ML-r²SCAN gives the (20-1) Sn2Ca2As3P surface (C2) a specific surface energy of 0.55 J m-2.
ML-r²SCAN gives V2B3 on In2AsP(001) an energy per unit interface area of 1.67 J m-2.
ML-r2SCAN+rVV10 gives Li2SiO3 (100) covered by TiAl (101) (remark: this method failed a lab check) a work of separation W_sep of 0.64 J m-2.
ML-r2SCAN+rVV10 gives C5H9N3O2 (P21/c) a formation enthalpy of -0.33 eV per atom.
ML-r²SCAN predicts that a VPd3/AlAs (001) Schottky junction has an energy per unit interface area of 0.21 J m-2.
ML-r2SCANh predicts that Sn2Mg2AsSb3 (C2) has an εs of 13.2.
ML-HSE06 + SOC gives the InAs0.625P0.375/CdS0.75Se0.25 heterojunction on AlAs0.3125Sb0.6875(001) (remark: this method failed a lab check) a VBO (InAs0.625P0.375 − CdS0.75Se0.25) of 0.97 eV.
ML-r²SCAN gives PtZn4 (I4/m) a modulus of rigidity of 45.6 GPa.
ML-r²SCAN predicts that melt-quenched amorphous Fe68P18W9Co5 (remark: a learned potential made the glass) has an E_form of -0.02 eV per atom.
ML-r2SCAN with HSE06 band edges predicts that V_Be in Be2Si (Fm-3m) (in the growth that favours it most) (remark: further charges may be stable) has an energy of defect formation with the Fermi level at the gap centre of 0.55 eV.
ML-r²SCAN predicts that Li6MgPb2 (P-3m1) has a plasma frequency of 2.99 eV.
ML-r²SCAN predicts that SrPt10Sc2 (Fmmm) has an electron-phonon resistivity at 300 K of 30.6 μΩ cm.
ML-HSE06 + SOC predicts that AlP0.875Sb0.125/Al0.3125Ga0.6875P0.6875Sb0.3125 on InP(001) (remark: this method failed a lab check) has a VBO (AlP0.875Sb0.125 − Al0.3125Ga0.6875P0.6875Sb0.3125) of -0.47 eV.
ML-r²SCAN gives a CoZr electrode on a-SiO2 (remark: a learned potential made the glass) an unrelaxed work of adhesion of 2.19 J m-2.
ML-r²SCAN predicts that zirconium phosphate tungstate (P-1) has an effective mass of holes of 10.7 m₀.
ML-r²SCAN predicts that Al3GaP4 (Pmn21) has an effective mass of holes of 0.65 m₀.
ML-r2SCAN with HSE06 band edges gives Br_S in stannic sulfide (I-42d) (remark: further charges may be stable) a donor level (+/0) above Ev of 1.98 eV.
ML-r2SCAN with HSE06's shift gives amorphous Si51La26Y19Zr4 oxide (remark: a learned potential made the glass; this method failed a lab check) a predicted Tauc band gap of 6.15 eV.
ML-r2SCAN+rVV10 gives the (001) surface of RhSb (Pnma) a specific surface energy of 1.27 J m-2.
ML-r2SCAN on a learned potential's paths gives interstitial Co diffusion in IrCoTa (Pnma) (path: the easiest) an E_mig of 0.83 eV.
ML-r²SCAN predicts that Y2Sr2Ge2O9 (P21/c) (temperature: 300) has a mean κ_lat at 300 K with no phonon–isotope scattering (r2SCAN phonon BTE) of 2.21 W/(m·K).
ML-r2SCAN+U gives UAlBa2O6 (Pnc2) a compression modulus of 119 GPa.
ML-r2SCAN with HSE06 band edges gives a VPd3/AlGaAs2 (110) Schottky junction (remark: this method failed a lab check) a Schottky barrier Φn of 0.94 eV.
ML-r2SCAN+rVV10 with HSE06 band edges gives ML phosphorene in contact with Sb (0001) (remark: this method failed a lab check) a Schottky barrier Φn of 0.54 eV.